Estimated by a model fitted to DFT

{"formula": "Hf0.5Zr0.5O2 in hafnia's polar orthorhombic form, with Hf and Zr in alternate (001) planes", "case": "Fe on Hf's site next to Ga on Hf's site", "xc": "ML-HSE06", "binding energy (positive if they attract) (Fe_Hf(+1) + Ga_Hf(+1) → Fe_Hf–Ga_Hf(+2)) [eV]": 0.23}
{"formula": "wurtzite AlN", "sg": "P63mc", "case": "Ga substituting for N next to substitutional Zr on the Al site", "xc": "surrogate HSE06", "remark": "shallow levels aren't counted", "ε(+3/+2) above the valence band maximum [eV]": 1.02}